Calculated results with some random noise added

crystal  system  theory  result
monoclinic ZrO2  +1 state of the Ga interstitial  approximate r2SCAN  migration enthalpy (along [1 0 1]) 2.64 eV
polar orthorhombic HfO2  single O vacancy with a single C atom replacing O as its nearest neighbour  approximate HSE06  position of the 0/-2 level above the VBM 5.14 eV